Task: estimate the ML-r2SCAN+rVV10 with HSE06 band edges result for face-centered cubic Ag (111) on a rhombohedral InSe (0001) substrate (remark: this method failed a lab check).
Answer: Schottky barrier to the conduction band -0.28 eV

Task: estimate the ML-r2SCAN+rVV10 with HSE06 band edges result for Cmcm SrSn(010) on Pna21 BeSiN2(010) (remark: this method failed a lab check).
Answer: Schottky barrier to the conduction band 3.06 eV

Task: estimate the ML-r2SCAN+rVV10 with HSE06 band edges result for hcp Er (101̄1) on a cubic AlSb (111)B substrate, lattice match 3 (remark: this method failed a lab check; 4f levels left out).
Answer: Schottky barrier to the conduction band 0.90 eV

Q: What does ML-r2SCAN+rVV10 with HSE06 band edges give for CuAu-type NbIr (100) on a SiC (110) [F4̄3m] substrate (remark: this method failed a lab check)?
A: The Schottky barrier to the conduction band is 0.67 eV.